Predictions of a model fitted to DFT for real and hypothetical materials (not simulated directly).

compound; space group; system; functional; E_f (close antisite pair) [eV]
C6H8N2O3S; P21/c; S and O on each other's sites, charge: 0; ML-r2SCAN+rVV10; 0.8